## OSnSr3 [Pnma, #62], at a temperature of 300 K
ML-r2SCAN+rVV10 results
lattice thermal conductivity κ_pure of isotopically pure material: 2.10 W/(m·K)

## BaNpRbS4 [I4mm, #107], temperature: 300
ML-r2SCAN+rVV10 results
mean κ_lat at room temperature with no phonon–isotope scattering (r2SCAN phonon BTE): 1.00 W/(m·K)

## AuBa2CuDy2Se3Te3 [P21/m, #11], temperature: 300
ML-r2SCAN+rVV10 results
mean κ_lat at room temperature with no phonon–isotope scattering (r2SCAN phonon BTE): 0.78 W/(m·K)

## BaKPSe4 [Pnma, #62], at a temperature of 300 K
ML-r2SCAN+rVV10 results
lattice thermal conductivity κ_pure of isotopically pure material: 0.42 W/(m·K)

## potassium tetraiodoaurate [I41/amd, #141], at a temperature of 300 K
ML-r2SCAN+rVV10 results
lattice thermal conductivity κ_pure of isotopically pure material: 0.34 W/(m·K)

## C5H11Cl2O3V [P42/mmc, #131], at a temperature of 300 K
ML-r²SCAN results
lattice thermal conductivity κ_pure of isotopically pure material: 1.40 W/(m·K)

## I4Tl2Zn [P21, #4], at a temperature of 300 K
ML-r2SCAN+rVV10 results
lattice thermal conductivity κ_pure of isotopically pure material: 0.240 W/(m·K)

## CaFe2F8 [Pc], at 300 K
ML-r²SCAN results
lattice thermal conductivity κ_pure of isotopically pure material: 1.19 W/(m·K)

## Y3Mn2NiTe6 [P31m], temperature: 300
ML-r²SCAN results
mean κ_lat at room temperature with no phonon–isotope scattering (r2SCAN phonon BTE): 1.60 W/(m·K)

## iron ditelluride [Pnnm, #58], temperature: 300
ML-r²SCAN results
mean κ_lat at room temperature with no phonon–isotope scattering (r2SCAN phonon BTE): 22.5 W/(m·K)

## gadolinium oxyhydride [F-43m, #216], at a temperature of 300 K
ML-r²SCAN results
lattice thermal conductivity κ_pure of isotopically pure material: 31.9 W/(m·K)

## Sm3Ga5O12 garnet, at a temperature of 300 K
ML-r²SCAN results
lattice thermal conductivity κ_pure of isotopically pure material: 7.9 W/(m·K)

## Mg3P3Y [R-3, #148], at a temperature of 300 K
ML-r2SCAN+rVV10 results
lattice thermal conductivity κ_pure of isotopically pure material: 5.3 W/(m·K)

## Ba2SeF2 [P-3m1], at 300 K
ML-r²SCAN results
lattice thermal conductivity κ_pure of isotopically pure material: 4.1 W/(m·K)

## S5Si2Sn [C2/m, #12], temperature: 300
ML-r²SCAN results
mean κ_lat at room temperature with no phonon–isotope scattering (r2SCAN phonon BTE): 1.43 W/(m·K)

## RbCuBeTe2 [Cmme], at 300 K
ML-r2SCAN+rVV10 results
lattice thermal conductivity κ_pure of isotopically pure material: 1.08 W/(m·K)

## AgGeO5Ta [C2/c, #15]
ML-r²SCAN results
mean κ_lat at room temperature with no phonon–isotope scattering (r2SCAN phonon BTE): 2.02 W/(m·K)

## GdO6Tm3 [Ia-3, #206], temperature: 300
ML-r²SCAN results
mean κ_lat at room temperature with no phonon–isotope scattering (r2SCAN phonon BTE): 11.9 W/(m·K)

## AgGaSSe [I212121, #24], at a temperature of 300 K
ML-r²SCAN results
lattice thermal conductivity κ_pure of isotopically pure material: 0.59 W/(m·K)

## Sr2Fe3Sb(PO4)6 [R3], at 300 K
ML-r2SCAN+U results
lattice thermal conductivity κ_pure of isotopically pure material: 1.41 W/(m·K)

## KScH2As2O8 [C2/c], at 300 K
ML-r²SCAN results
lattice thermal conductivity κ_pure of isotopically pure material: 1.34 W/(m·K)

## Sr8RhZr7O24 [P-3m1], at 300 K
ML-r²SCAN results
lattice thermal conductivity κ_pure of isotopically pure material: 2.91 W/(m·K)

## Ba5InMo3O3Se9 [P21/c, #14]
ML-r2SCAN+rVV10 results
mean κ_lat at room temperature with no phonon–isotope scattering (r2SCAN phonon BTE): 1.02 W/(m·K)

## FeO4ScSr [Cmcm, #63], at a temperature of 300 K
ML-r2SCAN+U results
lattice thermal conductivity κ_pure of isotopically pure material: 6.8 W/(m·K)

## BaCaMg6ZrGeN8 [Cm]
ML-r²SCAN results
mean κ_lat at room temperature with no phonon–isotope scattering (r2SCAN phonon BTE): 6.3 W/(m·K)

## CoOSSr [P63mc, #186], at a temperature of 300 K
ML-r²SCAN results
lattice thermal conductivity κ_pure of isotopically pure material: 8.6 W/(m·K)

## PrRh3O6 [Pnma]
ML-r²SCAN results
mean κ_lat at room temperature with no phonon–isotope scattering (r2SCAN phonon BTE): 12.4 W/(m·K)

## Al6MgO13Zn3 [R3m, #160]
ML-r²SCAN results
mean κ_lat at room temperature with no phonon–isotope scattering (r2SCAN phonon BTE): 20.7 W/(m·K)

## BaNNbO4Si [P21/m, #11], at a temperature of 300 K
ML-r²SCAN results
lattice thermal conductivity κ_pure of isotopically pure material: 3.20 W/(m·K)

## GdO28SbSn2V8 [P-1, #2], at a temperature of 300 K
ML-r²SCAN results
lattice thermal conductivity κ_pure of isotopically pure material: 1.59 W/(m·K)

## Ge2KNaO3 [R32, #155], temperature: 300
ML-r²SCAN results
mean κ_lat at room temperature with no phonon–isotope scattering (r2SCAN phonon BTE): 2.02 W/(m·K)

## P4Se5 [Pna21, #33], at a temperature of 300 K
ML-r²SCAN results
lattice thermal conductivity κ_pure of isotopically pure material: 0.99 W/(m·K)